Estimated by a model fitted to DFT

compound; system; theory; remark; ε(-1/-3) − E_V [eV]
monoclinic HfO2; Te_O-F_i pair; surrogate HSE06; shallow levels aren't counted; 5.61